Estimates, from a fitted model

# ML-estimated energy gap [eV]; ML-estimated Debye θ [K]; ML-estimated volume per atom [Å³]; ML-estimated formation enthalpy [eV/atom]
Mo0.2W0.8S2, 2.08 270 17.7 -0.9
GeBCNH3Br3, 3.34 160 19.3 -0.52
Y3NO7, 3.65 480 12.6 -3.0
K3As2BiSe8, 1.44 160 30 -0.60
PbTe0.92Se0.08, 0.28 170 33 -0.37
CsGa2AgTe4, 1.16 150 34 -0.59
Ga0.49In0.51CuS2, 1.89 310 20 -0.68
CuO0.99F0.01, 1.52 330 10.6 -0.80